Surrogate-model predictions

formula  method  remark  work of separation [J/m²]
Pm-3m ThTe(110) on I4/mmm Ba4Sb2O(101)  ML-estimated r²SCAN+rVV10  this method failed a lab check: work of separation  0.82